W2CoYO8 [P2, no. 3] by ML-r²SCAN+U => distance to the next valence band of its spin 0.086 eV
IrKCl5 [C2/c, no. 15] by ML-DFT-r2SCAN => net moment 0.042 μB per atom